Estimates, from a fitted model

# ML-estimated energy gap [eV]; ML-estimated static relative permittivity
Zn0.08Cd0.92Te: 1.56 10.2
SrIr4Sn2Ge4: 0.34 32.0
Cr2Fe0.01Ni0.99S4: 0.70 18.2
Rb3InP2: 1.25 10.3
Ba3Bi2Mo0.9W0.1O9: 2.51 42.0
Nd1.5Sc0.5Ir2O7: 0.11 16.6
Tm0.02Al0.98N: 5.94 9.7
Cd4Ge0.94Zr0.06S6Co0.005: 2.50 10.2
Nd2TlAg3S5: 1.87 19.7
Ga4As10PbO22: 3.56 12.3
Cu3Te2Cl2: 1.12 11.6
Cu0.1Ag0.9GaSe2 (No. 122): 1.76 9.9
Sr2.55Zn0.45GeSb2Se8: 1.29 21.5
LaSBr: 3.67 13.6
Al0.47Y0.53N: 3.58 16.4
Cs3In0.82Bi1.18Cl9: 3.27 10.7
Rb1.88Li0.12In2SeS3: 2.90 8.8
NdTe0.6Si0.4BrO3 (No. 129): 3.83 12.1
Cd0.74Zn0.26O: 2.55 16.6
Mn0.08Fe0.92O2: 1.20 19.4
Al5TlO8: 4.84 10.5
KLa3Mo2RuO13: 1.80 16.2
C0.97N0.03: 2.63 6.1
Be4Co3Cu3As12C14: 2.20 6.7